Within ML-r2SCAN meta-GGA, a neutral Zn vacancy in ZnPtGa [Pnma] (Zn-rich) is found to have a formation enthalpy of 0.97 eV.
orthorhombic BaCoIn$_4$ [Pmma] was studied in ML-r2SCAN meta-GGA (remark: without LO-TO splitting), where its highest-frequency Γ mode without LO–TO splitting equals 231 cm^-1.
K2Zr6O13 [C2/m] was studied in ML-r2SCAN meta-GGA, where its estimated E$_g$ equals 4.60 eV.
monoclinic BiSi$_2$Se$_6$ [P2$_1$/c] (at 300 K) was studied in ML-r2SCAN+rVV10, where its lattice contribution to thermal conductivity in the isotopically pure limit equals 0.76 W/(m K).
PbZr0.25Sn0.75O3/CaSnO3 on BaZr0.75Ti0.25O3(001) was studied in an ML model of a dielectric-dependent hybrid with spin–orbit coupling (remark: this method failed a lab check), where its conduction band discontinuity ΔE$_c$ (positive if higher in CaSnO$_3$) equals -0.36 eV.
tetragonal Ti$_2$Pt$_2$AlSb [I-42d] was studied in ML-r2SCAN meta-GGA, where its rigidity modulus equals 66 GPa.
a-SiO$_2$/(Sr,Gd)O$_x$/a-HfO$_2$ (Sr:Gd = 75:25 in the interlayer) was studied in ML-r2SCAN meta-GGA (remark: a learned potential made the glass; this method failed a lab check; the HfO2 is largely crystalline), where its Vth change equals -1.007 V.
Within ML-r2SCAN meta-GGA, a-Al$_2$O$_3$–HfO$_2$–Y$_2$O$_3$–Ta$_2$O$_5$ (28.8 mol% Al$_2$O$_3$, 48.5 mol% HfO$_2$, 12.9 mol% Y$_2$O$_3$, 9.8 mol% Ta$_2$O$_5$) (remark: a learned potential made the glass) is found to have a static k value of 15.4.
A (100) slab of orthorhombic Ce$_3$B$_2$N$_4$ [Immm] was studied in ML-r2SCAN meta-GGA, where its specific surface energy equals 1.56 J m-2.
Within ML-HSE06 hybrid DFT, a (010) slab of orthorhombic SrGeWO$_6$ [Fdd2] (from the bulk band edges) is found to have an IP of 8.36 eV.
Within ML-r2SCAN meta-GGA, rhombohedral Pb$_6$CdHf(BO$_3$)$_6$ [R-3] is found to have a K$_0$ of 50.3 GPa.
The (11-1) surface of Na2CaMg(PO4)2 [P21/c] (from the bulk band edges) was studied in ML-r2SCAN meta-GGA, where its IP equals 6.14 eV.